Ca3MgSe4 (P4/mmm), (114) surface; ML-r2SCAN; ionisation energy: 5.00 eV
CaCN₂ (I4/mcm), (112) surface; ML-r2SCAN; ionisation energy: 4.61 eV
Na2OsCdH6 (P-3m1), (01-14) surface; ML-r2SCAN; ionisation energy: 4.21 eV
Ag₂ZnCl₄ (Pnma), (001) surface; ML-r2SCAN; ionisation energy: 6.82 eV
K₂ZnW₂O₈ (P4̄), (110) surface; ML-r²SCAN+rVV10; ionisation energy: 6.83 eV
Zn3TeSe2 (I-4m2), (110) surface; ML-r2SCAN; ionisation energy: 5.77 eV
MgBe₄CN₂ (P4/mmm), (102) surface; ML-r2SCAN; ionisation energy: 3.63 eV
CeSe₂O₆ (P2₁/c), (101̄) surface; ML-r2SCAN; ionisation energy: 7.18 eV
Ca₃As₄ (Fdd2), (010) surface; ML-r2SCAN; ionisation energy: 3.81 eV
Sr3Al2O5Cl2 (P212121), (001) surface; ML-r2SCAN; ionisation energy: 5.26 eV
CaBi₄O₇ (P1̄), (011̄) surface; ML-r2SCAN; ionisation energy: 4.95 eV
CaMnBeP₂ (P3̄m1), (011̄2) surface; ML-r2SCAN; ionisation energy: 3.90 eV
Na₄Li₂Ca₂Cr₂O₁₅ (P1̄), (110) surface; ML-r²SCAN+rVV10; ionisation energy: 5.40 eV
BaCo(HBO₄)(BO₄)·2H₂O (P2₁), (001) surface; ML-r²SCAN+rVV10; ionisation energy: 6.73 eV
Sc₂TeSCl₂ (P2/c), (010) surface; ML-r²SCAN+D4; ionisation energy: 5.87 eV
GaAgAu₆O₁₁ (Cmc2₁), (110) surface; ML-r2SCAN; ionisation energy: 6.32 eV
ScAl₃C₆N₁₂ (P1), (110) surface; ML-r²SCAN+rVV10; ionisation energy: 6.54 eV
Ca₄Sn₂Ge₂Te₇Se (Pm), (102̄) surface; ML-r2SCAN; ionisation energy: 4.62 eV
Sr2Ga2S5 (Pbca), (100) surface; ML-r2SCAN; ionisation energy: 5.30 eV
Sn₂Te₂SeS (C2), (101̄) surface; ML-r²SCAN+rVV10; ionisation energy: 5.60 eV
AlP₂O₆F (C2/c), (101̄) surface; ML-r2SCAN; ionisation energy: 8.59 eV
CdInO(OK)₂F (Cm), (010) surface; ML-r²SCAN+rVV10; ionisation energy: 4.40 eV
NaMg₄As₃ (R3̄m), (101̄4) surface; ML-r²SCAN+rVV10; ionisation energy: 4.02 eV
Au₂HfTe₃ (C2/m), (201) surface; ML-r²SCAN+rVV10; ionisation energy: 4.96 eV